Machine-learning estimates, not calculations

Q: What does ML-estimated HSE06 give for an extra, interstitial Cu atom next to an extra, interstitial H atom in bulk hexagonal BN?
A: The binding energy (positive if they attract) (Cu_i(+1) + H_i(0) → Cu_i–H_i(+1)) is 1.73 eV.

Task: estimate the ML-estimated HSE06 result for B substituting for Si paired with interstitial Be in beta-SiC.
Answer: complex binding energy, B_Si(-1) + Be_i(+2) → B_Si–Be_i(+1) 2.68 eV

Q: What does surrogate HSE06 give for the 1NN complex of Fe substituting for Al with one Zn atom in place of a host Al atom in wurtzite AlN?
A: The pair binding energy (Fe_Al(0) + Zn_Al(-1) → Fe_Al–Zn_Al(-1)) is 0.09 eV.

Q: What does ML-estimated HSE06 give for the 1NN complex of one Mg atom in place of a host Al atom with Fe occupying one Al site in alpha-Al2O3?
A: The charge-conserving binding energy for Fe_Al(+1) + Mg_Al(-1) → Fe_Al–Mg_Al(0) is 0.68 eV.

Task: estimate the ML-predicted HSE06 result for W occupying one Hf site and a vacancy on the Zr sublattice on neighbouring sites in Hf0.5Zr0.5O2 in hafnia's polar orthorhombic form, with Hf and Zr in alternate (001) planes.
Answer: binding energy (positive if they attract) (W_Hf(+2) + v_Zr(0) → W_Hf–v_Zr(+2)) 0.22 eV

Q: What does estimated HSE06 give for the Y_Hf-N_i complex in HfO2 [Pca21]?
A: The binding energy (positive if they attract) (Fermi level at the conduction band's bottom) is 0 eV.

Task: estimate the ML-estimated HSE06 result for the Br_O-S_O complex in α-quartz SiO2 [P3221].
Answer: binding energy of the +1 complex 0.34 eV

Task: estimate the ML-estimated HSE06 result for Ta substituting for Si as a nearest neighbour of the Al-on-Hf substitution in HfSiO4 [I41/amd].
Answer: binding energy (positive if they attract) (Fermi level at mid-gap) 0.81 eV

Task: estimate the ML-predicted HSE06 result for the nearest-neighbour pair of a single I atom replacing As and substitutional Mn on the Ga site in zinc-blende GaAs [F-43m].
Answer: binding energy (positive if they attract) (Fermi level at mid-gap) 1 eV

Task: estimate the surrogate HSE06 result for the nearest-neighbour configuration of an empty Mo lattice site and a single N atom replacing S in 2H-MoS2 [P63/mmc].
Answer: energy gain upon N_S(0) + v_Mo(0) → N_S–v_Mo(0) 0.45 eV

Task: estimate the ML-predicted HSE06 result for the Y_Ga-C_i pair in beta-Ga2O3 [C2/m].
Answer: binding energy (positive if they attract) (Fermi level at the host's own trapped hole's level) 0.05 eV

Task: estimate the estimated HSE06 result for the first-neighbour pair formed by the Ge_Si substitutional defect and a single Ni interstitial in c-Si.
Answer: binding energy (positive if they attract) (Ge_Si(0) + Ni_i(0) → Ge_Si–Ni_i(0)) -0.07 eV